Output of a DFT surrogate for materials that may not exist (not first-principles results)

Formula, Space group, System, Theory, Predicted gap at face [eV]
(010) Al2Ca5O14Si3 surface, C2/c, -, ML-r²SCAN, 4.35
RbBaVSe4, Pnma, (100) surface, ML-r2SCAN+rVV10, 1.21
(11-1) CsS surface, Cm, -, ML-r2SCAN+rVV10, 2.01
(101) Be2CdS3 surface, Cc, -, ML-r²SCAN, 3.21
Ra2HfO4, P21/c, (011) surface, ML-r²SCAN, 2.85
(01-1) O8P2Pd2Sr surface, P-1, -, ML-r2SCAN+U, 0.67
Si2S3, P-31m, (2-1-12) surface, ML-r²SCAN, 2.05
(001) BaS3U surface, Pnma, -, ML-r2SCAN+rVV10, 0.32
Al8ZnCdAs8S2, P1, (010) surface, ML-r²SCAN, 1.65
Sb2O5, P41212, (101) surface, ML-r²SCAN, 0.93
scandium sesquisulfide (Sc2S3), C2/c, (131) slab, ML-r²SCAN, 1.37
BaIr2Si9, P1, (1-10) surface, ML-r²SCAN, 0.06
TeO3, R-3c, (10-11) surface, ML-r²SCAN, 0.53
bismuth pyrostannate (Bi2Sn2O7), C2/m, (010) slab, ML-r²SCAN, 2.22
(100) AsBaCuFO4 surface, P212121, -, ML-r²SCAN, 0.81
(100) Be2Cd3Se4Te surface, Imm2, -, ML-r2SCAN+rVV10, 1.36